compound, symmetry, theory, states at Fermi level with spin-orbit coupling [per eV per atom]
BaY2Bi2, I-42d, ML-r²SCAN+rVV10, 0.448
AuBi5Ge4, I4/mmm, ML-r²SCAN+rVV10, 0.446